Machine-learning estimates for possibly hypothetical materials (not first-principles results):

We ran ML-r2SCAN+rVV10 on monoclinic scandium copper magnesium selenide ScCuMgSe3 (space group No. 11) and found that its energy offset of the second conduction band from the first is 0.3 eV.
We ran ML-r2SCAN+rVV10 on K2NaAgSe2 (space group Ibam) and found that its energy offset of the second conduction band from the first is 1.4 eV.
When monoclinic TlMgPO4 (space group No. 4) is calculated with ML-r2SCAN meta-GGA, the energy offset of the second conduction band from the first is 0.3 eV.
When K8H3Br4Cl (space group R-3m) is calculated with ML-r2SCAN+rVV10, the energy offset of the second conduction band from the first is 0.4 eV.
We ran ML-r2SCAN+rVV10 on triclinic Si6H8CsBF4N4 (space group No. 2) and found that its energy offset of the second conduction band from the first is 0.2 eV.
When monoclinic C4H18B2As2 (space group No. 14) is calculated with ML-r2SCAN+rVV10, the energy offset of the second conduction band from the first is 0.0 eV.
When orthorhombic hafnium tungsten nitride Hf3WN6 (space group No. 17) is calculated with ML-r2SCAN meta-GGA, the energy offset of the second conduction band from the first is 0.2 eV.
When tetragonal gallium tin niobium oxide GaSnNbO6 (space group No. 102) is calculated with ML-r2SCAN meta-GGA, the energy offset of the second conduction band from the first is 0.7 eV.
When monoclinic cesium rubidium thorium telluride Cs3RbTh2Te6 (space group No. 7) is calculated with ML-r2SCAN+rVV10, the energy offset of the second conduction band from the first is 0.1 eV.
We ran ML-r2SCAN+rVV10 on Cs2MoS4 (space group Pnma) and found that its energy offset of the second conduction band from the first is 0.0 eV.
When triclinic C10H6Cl4ScNSe2 (space group No. 2) is calculated with ML-r2SCAN+rVV10, the energy offset of the second conduction band from the first is 0.1 eV.
We ran ML-r2SCAN+rVV10 on Fr2KAcCl6 (space group P-1) and found that its energy offset of the second conduction band from the first is 0.8 eV.
We ran ML-r2SCAN meta-GGA on trigonal strontium zinc iron hydride SrZn2FeH8 (space group No. 164) and found that its energy offset of the second conduction band from the first is 1.0 eV.
We ran ML-r2SCAN meta-GGA on monoclinic lithium iridium hydride Li2IrH7 (space group No. 15) and found that its energy offset of the second conduction band from the first is 0.6 eV.
When trigonal Ba3In3NbSi2O14 (space group No. 150) is calculated with ML-r2SCAN meta-GGA, the energy offset of the second conduction band from the first is 0.8 eV.
When orthorhombic rubidium potassium lithium bromide RbK2LiBr4 (space group No. 63) is calculated with ML-r2SCAN+rVV10, the energy offset of the second conduction band from the first is 0.9 eV.